# A fitted model's guesses

Ba3NiSe2 [Immm], at 300 K / ML-r2SCAN+rVV10 / isotopically pure lattice thermal conductivity 3 W/(m K)